# Values estimated by a neural network for real and hypothetical materials (not simulated directly)

InxAl1−xAs (x = 0.9375)/In0.4375Ga0.5625As0.75Sb0.25 on GaSb(001); ML-HSE06 with spin–orbit coupling (remark: this method failed a lab check); VBO (In0.9375Al0.0625As − In0.4375Ga0.5625As0.75Sb0.25) -0.3 eV
MgS0.375Se0.5625Te0.0625/In0.4375Ga0.5625P0.5Sb0.5 on ZnSe(001); ML-HSE06 with spin–orbit coupling (remark: this method failed a lab check); VBO (MgS0.375Se0.5625Te0.0625 − In0.4375Ga0.5625P0.5Sb0.5) -2.0 eV
Ba4Zn4N (I4/mmm); ML-r2SCAN; estimated band gap 0.0 eV
tetragonal LaCuOSe(102) covered by cubic Ag(111); ML-r2SCAN+rVV10 (remark: this method failed a lab check); interface separation energy 1.0 J/m2
ordered GeSe0.25S0.75 (P-1), Sb substitutional on Se; an ML model of the study of a defect (r2SCAN+rVV10, against HSE06's band edges) (remark: further charges may be stable); defect formation energy at mid-gap under the most favorable growth conditions 0.9 eV
KSbO3/SrSnO3 on La0.5Y0.5ScO3(001); an ML model of a dielectric-dependent hybrid with spin–orbit coupling (remark: this method failed a lab check); VBO (KSbO3 − SrSnO3) 0.3 eV
BaCa5Se6 (C2/m); ML-r2SCAN+rVV10; conduction-band effective mass 0.4 m₀
GaAs/InxGa1−xAs (x = 0.4375) on In0.4375Al0.5625As(001); ML-HSE06 with spin–orbit coupling (remark: this method failed a lab check); VBO (GaAs − In0.4375Ga0.5625As) 0.1 eV
W7RuS16 (Amm2); ML-r2SCAN (remark: without LO-TO splitting); highest phonon wavenumber at q = 0 (without LO–TO splitting) 443 cm^-1
MgBe2S3 (Cc), Se on S's site, in the growth that favours it most; ML-r2SCAN with HSE06 band edges (remark: further charges may be stable); defect formation energy at mid-gap 0.1 eV
amorphous Y0.55Ta0.45O1.95; ML-r2SCAN (remark: a learned potential made the glass); static k value 19
Ni5Zn2Al (I4/mmm), (101) surface; ML-r2SCAN; specific surface energy 2.2 J/m2